Formula & Space group & Functional & Rms Fermi velocity [×10⁵ m/s] \\
\hline
Lu$_5$Se$_6$ & C2/m, monoclinic & ML-r2SCAN+rVV10 & 6.76 \\
Ni$_6$Cr$_3$Po$_8$Se$_4$ & P$\bar{3}$m1, trigonal & ML-DFT (r2SCAN) & 3.39 \\
Sn$_5$Sc$_6$La$_4$As$_5$ & Pmma, orthorhombic & ML-DFT (r2SCAN) & 3.38 \\
PtYSb$_2$ & Cmcm, orthorhombic & ML-DFT (r2SCAN) & 6.84 \\
GaAl$_6$Ir$_2$ & C2/m, monoclinic & ML-DFT (r2SCAN) & 6.64 \\
SrScMg4 & Imm2 & ML-DFT (r2SCAN) & 4.29 \\
CrZr$_2$Si$_6$ & C222, orthorhombic & ML-DFT (r2SCAN) & 4.08 \\
BaZn2Ga9 & P6/mmm & ML-DFT (r2SCAN) & 9.0 \\
Ni$_6$CaP$_2$ & Pa$\bar{3}$, cubic & ML-DFT (r2SCAN) & 2.07 \\
ordered In$_{0.2}$Ga$_{0.4}$Al$_{0.4}$ & C2/m, monoclinic & ML-DFT (r2SCAN) & 10.2 \\
Cr$_2$V$_4$Si$_3$C$_3$ & C2/c, monoclinic & ML-DFT (r2SCAN) & 2.15 \\
Pd$_8$B & Fm$\bar{3}$m, cubic & ML-DFT (r2SCAN) & 3.88 \\